Rough figures, taken from calculations and perturbed at random.

The approximate r2SCAN meta-GGA data give the migration barrier (in all three dimensions) for diffusion of Si-site Ge via Si vacancies in CoSi$_2$ (cobalt silicide) (Fm-3m, fluorite-type) as about 2.2 eV.
In approximate HSE06 hybrid DFT, the migration barrier (in all three dimensions) associated with N migration by the vacancy mechanism in C (Fd-3m, diamond-cubic, on C's site, paired with a vacancy of C, charge 0, unpaired electrons: 1) is 5.76 eV.
Using approximate r2SCAN meta-GGA, we find that the migration barrier (in all three dimensions) for diffusion of interstitial Ge in C (Fd-3m, diamond-cubic, charge state 0, unpaired electrons: 2) (remark: If the spin changes on the way, to 0 unpaired electrons, the barrier in r2SCAN could be as low as 7.22 eV, or lower if opposite spins part; If the spin changes on the way, to 0 unpaired electrons, the barrier in HSE06 could be as low as 7.20 eV, or lower if opposite spins part) is about 7.73 eV.
The approximate r2SCAN meta-GGA result for the migration barrier (in all three dimensions) of Cu migration by the interstitial mechanism in BN (F-43m, zinc-blende, charge +1) is 0.75 eV.
For the migration barrier (along [0 0 1]) for Ta migration by the vacancy mechanism in HfO2 (Pca21, polar orthorhombic, on Hf's site, paired with a vacancy of Hf, charge -3), the approximate HSE06 hybrid DFT value is 2.84 eV.
Based on approximate HSE06 hybrid DFT, the migration barrier (in all three dimensions) for diffusion of interstitial Sn in ZnSe (zinc selenide) (charge state 0) is estimated at about 0.59 eV.
As for diffusion of interstitial Sn in MoS$_2$ (molybdenum sulfide) (P6$_3$/mmc, bulk 2H, charge state 0, unpaired electrons: 2) (remark: r2SCAN's barrier changed by -0.24 eV from the smaller supercell to the larger, so it may not be converged in the cell's size; In r2SCAN, at the lowest form, 2.0 electrons are in levels that lie above the host's conduction edge or under 0.15 eV below it, so they may be the host's, and the defect may not hold this charge there; In r2SCAN, at the highest saddle, 1.0 electrons are in levels that lie above the host's conduction edge or under 0.15 eV below it, so they may be the host's, and the defect may not hold this charge there; If the spin changes on the way, to 0 unpaired electrons, the barrier in r2SCAN could be as low as 0.82 eV), the migration barrier (within the (0 0 1) plane) with approximate r2SCAN meta-GGA comes out at 1.43 eV.
Our approximate r2SCAN meta-GGA estimate of the migration barrier (in all three dimensions) for diffusion of interstitial N in CdTe (cadmium telluride) (charge state 0, unpaired electrons: 1) (remark: The search reached its limit of time before it had tried every likely hop, so a lower path is likelier than usual) is 0.95 eV.
The table lists the approximate HSE06 hybrid DFT migration barrier (within the (1 1 1) plane) for As migration by the interstitial mechanism in CaF2 (Fm-3m, fluorite-type, charge -1) as 0.1 eV.
The predicted migration barrier (within the (0 0 1) plane) for diffusion of Zn-site Ni via Zn vacancies in ZnO (zinc oxide) (charge state -2, unpaired electrons: 2), using approximate HSE06 hybrid DFT, is about 1.15 eV.
The approximate HSE06 hybrid DFT data give the migration barrier (along [0 0 1]) for diffusion of interstitial Au in GeO$_2$ (P4$_2$/mnm, rutile, charge state +1) as 0.36 eV.
What does approximate r2SCAN meta-GGA give for the migration barrier (along [0 0 1]) of diffusion of interstitial Pd in HfO$_2$ (hafnium oxide) (Pca2$_1$, polar orthorhombic, charge state 0)? about 1.18 eV.
We consider F migration by the interstitial mechanism in TiC (Fm-3m, rock-salt), for which the approximate r2SCAN meta-GGA migration barrier (in all three dimensions) is 4.89 eV.
Result for B migration by the interstitial mechanism in HfZrO4 (Pc, ordered ferroelectric, charge +3), approximate HSE06 hybrid DFT level, migration barrier (along [1 0 0]): 1.04 eV.
